Estimates, from a fitted model

For each compound: ML-estimated formation energy [eV/atom]; ML-estimated Youngs modulus [GPa]; ML-estimated Debye temperature [K]; ML-estimated melting temperature T_m [K]
SrCe0.9Y0.1O2.975: -3.5 150 406 2163
CrSeF: -1.7 68 297 1285
AlSe: -1.0 45 243 1375
sodium calcium cerium oxide Na2CaCe2O5: -3.1 130 417 1950
Sc2Cl3N [Pbcn]: -2.3 57 311 1222
LiRb3(IrO3)2: -1.4 60 239 1166
Cd7Ni3 [Im-3m]: -0.05 90 237 884
hafnium arsenide Hf2As [No. 136]: -0.9 190 273 2487
Te3Pd: -0.25 67 199 915
Ta11(PbO6)5: -2.7 180 353 1852
CaGeS3: -1.3 53 294 1137
Al3P: -0.27 110 477 1086
MnCo2O3: -1.6 150 472 1772
intermetallic NdGa3: -0.60 100 280 1346
intermetallic Zn2Bi: 0.03 41 158 603
Ba2TeO4: -2.4 56 237 1542